Machine-learning estimates, not calculations

| formula | functional | remark | result |
|---|---|---|---|
| CuZn(110) on a CaTiO₃(001) substrate | surrogate r2SCAN+rVV10 | this method failed a lab check: a work of adhesion's change between two substrates | work of interfacial separation per unit area 0.87 J/m2 |
| Mg(10-10)/Nb₃Pt(110) | surrogate r2SCAN+rVV10 | - | interface separation energy 3.08 J/m2 |
| Fd-3m Mg2GeO4(110) on R-3m LiCoO2(10-14) | surrogate r2SCAN+rVV10 | - | interface separation energy 1.19 J/m2 |
| ZnF₂(101)/CuInTe₂(110) | surrogate r2SCAN+rVV10 | - | interface separation energy 0.44 J/m2 |
| Zr₅Al₃C(10-10)/Os(10-10) | surrogate r2SCAN+rVV10 | - | interface separation energy 4.84 J/m2 |
| Re(0001)/NaHoS₂(0001) | surrogate r2SCAN+rVV10 | this method failed a lab check: work of separation | interface separation energy 0.5 J/m2 |
| Cmcm HfTe5(010) on Fm-3m VH2(111) | surrogate r2SCAN+rVV10 | - | interface separation energy 0.42 J/m2 |
| Pmc21 ScAlN2(010) [wurtzite (10-10)] on P42/nmc HfO2(001) | surrogate r2SCAN+rVV10 | - | interface separation energy 2.28 J/m2 |
| Mn₂Au(110)/CdAs₂(100) | surrogate r2SCAN+rVV10 | this method failed a lab check: work of separation | interface separation energy 1.43 J/m2 |
| fcc Co(111)/K₂UO₄(001) | surrogate r2SCAN+rVV10 | this method failed a lab check: work of separation | interface separation energy 0.42 J/m2 |
| IrO₂(110)/PtS₂(0001) | surrogate r2SCAN+rVV10 | this method failed a lab check: work of separation | interface separation energy 0.7 J/m2 |
| P63/mmc Ti2AlC(0001) on R-3m Bi2Se3(0001) | surrogate r2SCAN+rVV10 | this method failed a lab check: work of separation | interface separation energy 3.14 J/m2 |
| P-4m2 InGaAs2(001) [zincblende (100)] on Fm-3m NaBr(100) | surrogate r2SCAN+rVV10 | - | interface separation energy 0.45 J/m2 |
| In₆WO₁₂(0001)/CaO₂H₂(0001) | surrogate r2SCAN+rVV10 | - | interface separation energy 0.48 J/m2 |
| CuAu₃(111)/K₂Te(111) | surrogate r2SCAN+rVV10 | this method failed a lab check: work of separation | interface separation energy 0.57 J/m2 |
| Re(0001)/Mo₃Si(100) | surrogate r2SCAN+rVV10 | - | interface separation energy 5.13 J/m2 |
| NiAs(10-10)/ZnRh₂O₄(110) | surrogate r2SCAN+rVV10 | this method failed a lab check: work of separation | interface separation energy 2.16 J/m2 |
| Pm-3m SrHg(110) on F-43m GaAs(100) | surrogate r2SCAN+rVV10 | this method failed a lab check: work of separation | interface separation energy 1.53 J/m2 |
| YB₆(111)/HoHg(111) | surrogate r2SCAN+rVV10 | - | interface separation energy 2.06 J/m2 |
| Ti(0001)/DyCl₃(021) | surrogate r2SCAN+rVV10 | this method failed a lab check: work of separation | interface separation energy 1.15 J/m2 |
| Ti₃AlC(110)/FeAl₆(001) | surrogate r2SCAN+rVV10 | - | interface separation energy 3.91 J/m2 |
| ZrPtGe(100)/NaCl(110) | surrogate r2SCAN+rVV10 | this method failed a lab check: work of separation | interface separation energy 0.97 J/m2 |
| Co₂FeAl(100)/FeNi(001) | surrogate r2SCAN+rVV10 | - | interface separation energy 4.91 J/m2 |
| Ti₅Si₃(0001)/V(110) | surrogate r2SCAN+rVV10 | - | interface separation energy 4.52 J/m2 |
| Im-3m Ta(110) on Fd-3m LaMg2(100) | surrogate r2SCAN+rVV10 | - | interface separation energy 2.54 J/m2 |
| P63/mmc LaSeF(10-10) on Pnma CsPbBr3(010) | surrogate r2SCAN+rVV10 | - | interface separation energy 0.48 J/m2 |
| PaIr₃(100)/TaNi₂(001) | surrogate r2SCAN+rVV10 | - | interface separation energy 4.85 J/m2 |
| CoF₂(100)/HgCdO₂(100) | surrogate r2SCAN+rVV10 | - | interface separation energy 0.83 J/m2 |
| P63/mmc Co(0001) on Pnma MoGe2(001) | surrogate r2SCAN+rVV10 | - | interface separation energy 3.49 J/m2 |
| I41md NbAs(001) on C2/c GdNbO4(110) | surrogate r2SCAN+rVV10 | this method failed a lab check: work of separation | interface separation energy 1.83 J/m2 |
| Ti₃AlC(100)/MgGeP₂(110) | surrogate r2SCAN+rVV10 | this method failed a lab check: work of separation | interface separation energy 2.69 J/m2 |
| P41212 Ti5Si4(100) on Fd-3m Ge(111) | surrogate r2SCAN+rVV10 | this method failed a lab check: work of separation | interface separation energy 2.59 J/m2 |